# A fitted model's guesses for known or invented materials

glassy Si–C–N (9 at.% Si, 86 at.% C and 5 at.% N, 3.176 g/cc); ML-r²SCAN+rVV10 (remark: a learned potential made the glass); energy of formation 0.54 eV per atom
glassy Ga0.54Ta0.39Zn0.07O1.855; ML-r²SCAN+rVV10 (remark: a learned potential made the glass); energy of formation -2.45 eV per atom
melt-quenched amorphous Fe0.71La0.15B0.14; ML-r²SCAN (remark: a learned potential made the glass); energy of formation 0.10 eV per atom
glassy Sn0.5In0.3La0.2O1.75; ML-r²SCAN+rVV10 (remark: a learned potential made the glass); energy of formation -2.15 eV per atom
glassy La0.24As0.22Te0.18Se0.36; ML-r²SCAN+rVV10 (remark: a learned potential made the glass); energy of formation -0.87 eV per atom
glassy Te0.9Zn0.1O1.9; ML-r²SCAN+rVV10 (remark: a learned potential made the glass); energy of formation -1.12 eV per atom
glassy K0.43Al0.41Si0.14Sr0.02O1.13; ML-r²SCAN+rVV10 (remark: a learned potential made the glass); energy of formation -2.84 eV per atom
glassy Ti0.49Si0.35Hf0.16O2; ML-r²SCAN+rVV10 (remark: a learned potential made the glass); energy of formation -3.23 eV per atom
glassy Sn0.54Al0.46O1.77; ML-r²SCAN+rVV10 (remark: a learned potential made the glass); energy of formation -2.34 eV per atom
glassy Sn0.26Al0.23As0.24Se0.27; ML-r²SCAN+rVV10 (remark: a learned potential made the glass); energy of formation -0.43 eV per atom
amorphous Sr52Co19La29; ML-r²SCAN (remark: a learned potential made the glass); energy of formation 0.08 eV per atom
amorphous Al65Si35 oxynitride with 29% N; ML-r²SCAN+rVV10 (remark: a learned potential made the glass); energy of formation -2.52 eV per atom
amorphous Ni32B57Nb11; ML-r²SCAN (remark: a learned potential made the glass); energy of formation -0.16 eV per atom
amorphous Ca59Ga41 oxide; ML-r²SCAN+rVV10 (remark: a learned potential made the glass); energy of formation -2.67 eV per atom
glassy Ti0.62Hf0.23La0.15O1.925; ML-r²SCAN+rVV10 (remark: a learned potential made the glass); energy of formation -3.51 eV per atom
glassy Al0.39Ti0.23Ca0.16O0.22; ML-r²SCAN (remark: a learned potential made the glass); energy of formation -1.14 eV per atom
glassy Si0.59Ge0.28B0.13O1.935; ML-r²SCAN+rVV10 (remark: a learned potential made the glass); energy of formation -2.56 eV per atom
glassy Nb0.24B0.76; ML-r²SCAN (remark: a learned potential made the glass); energy of formation -0.24 eV per atom
glassy Si0.58Ti0.42O2; ML-r²SCAN+rVV10 (remark: a learned potential made the glass); energy of formation -3.07 eV per atom
amorphous Se43Ge37Te20; ML-r²SCAN+rVV10 (remark: a learned potential made the glass); energy of formation -0.09 eV per atom
glassy Si-H-C (22 at.% H and 17 at.% C, balance Si, 2.279 g/cc); ML-r²SCAN+rVV10 (remark: a learned potential made the glass); energy of formation 0.19 eV per atom
melt-quenched amorphous Fe0.63Ca0.22P0.15; ML-r²SCAN (remark: a learned potential made the glass); energy of formation -0.11 eV per atom
glassy Si0.47Al0.42W0.07Ge0.04O1.86; ML-r²SCAN+rVV10 (remark: a learned potential made the glass); energy of formation -2.91 eV per atom
glassy Zr0.48Si0.31La0.21O1.895; ML-r²SCAN+rVV10 (remark: a learned potential made the glass); energy of formation -3.49 eV per atom
amorphous Y32N43Ni25; ML-r²SCAN (remark: a learned potential made the glass); energy of formation -1.06 eV per atom
amorphous C68B32 at 2.180 g/cm³; ML-r²SCAN+rVV10 (remark: a learned potential made the glass); energy of formation 0.46 eV per atom
glassy Al0.51Hf0.28Sc0.21O1.64; ML-r²SCAN+rVV10 (remark: a learned potential made the glass); energy of formation -3.50 eV per atom
amorphous Si64Al36 oxynitride with 43% N; ML-r²SCAN+rVV10 (remark: a learned potential made the glass); energy of formation -2.15 eV per atom
glassy Al0.76Y0.15Si0.09O1.54; ML-r²SCAN+rVV10 (remark: a learned potential made the glass); energy of formation -3.30 eV per atom
amorphous F5Sb85S10; ML-r²SCAN+rVV10 (remark: a learned potential made the glass); energy of formation 0.00 eV per atom
glassy Ti0.49As0.46Te0.05; ML-r²SCAN+rVV10 (remark: a learned potential made the glass); energy of formation -0.73 eV per atom
glassy In0.59Zn0.08Se0.33; ML-r²SCAN+rVV10 (remark: a learned potential made the glass); energy of formation -0.30 eV per atom